Machine-learning estimates for materials that may not exist (not simulated directly).

At the ML-HSE06+D3 level, Ta3SBr4Cl3 [P3m1] shows an estimated band gap of 1.71 eV. According to ML-DFT-HSE06, SnRuMn2Si [C2/m, monoclinic] has an estimated band gap of 0.00 eV. At the ML-GW (G0W0 from r2SCAN) level, SnHo4S4O4 [P21/c, monoclinic] (remark: 4f levels left out) shows an estimated band gap of 3.37 eV. At the ML-DFT-HSE06 level, CsHHf2O5 [Pnma, orthorhombic] shows an estimated band gap of 5.75 eV.